Approximate values from a learned model for possibly hypothetical materials

compound  symmetry  system  method  remark  result
amorphous Si53Al28Y14Ti5 oxynitride with 9% N  -  -  ML-DFT (r2SCAN)  a learned potential made the glass  energy of formation -2.92 eV/atom
bilayer NaW2O2Cl6  -  -  ML-r2SCAN+rVV10  this method failed a lab check  W_sep 0.236 J/m^2
GaAl4P5  Imm2  (121) surface, from the bulk band edges  ML-hybrid DFT (HSE06)  -  ionization energy 6.11 eV
Zr3Ge2AsSiS2  P-4m2  -  ML-DFT (r2SCAN)  -  enthalpy of formation -1.12 eV/atom
BeAu in contact with BP(110)  -  -  ML-r2SCAN with HSE06 band edges  this method failed a lab check  Schottky barrier height for electrons 1.45 eV
amorphous Se₇₃As₁₄Te₁₃  -  -  ML-r2SCAN+D3  a learned potential made the glass  predicted band gap excluding tail states 1.39 eV
Si₁₋ₓGeₓ (x = 0.96875)/In₀.₃₇₅Al₀.₆₂₅As₀.₅Sb₀.₅ heterostructure, strained to InP (001)  -  -  ML-HSE06 + spin-orbit coupling  this method failed a lab check  electron barrier from Si₀.₀₃₁₂₅Ge₀.₉₆₈₇₅ into In₀.₃₇₅Al₀.₆₂₅As₀.₅Sb₀.₅ 0.69 eV
La2Sn6Pd  P-4m2  -  ML-DFT (r2SCAN)  -  enthalpy of formation -0.58 eV/atom